# Output of a DFT surrogate for possibly hypothetical materials

crystal & space group & theory & D(E_F) [per eV per atom] \\
\hline
UTi2Zn20 & #227 & ML-r2SCAN & 0.285 \\
ZnMnSnS4 & Imma & ML-r2SCAN & 0.078 \\
NiInP2 & #42 & ML-r2SCAN & 0.311 \\
ThVMn & #38 & ML-r2SCAN & 0.92 \\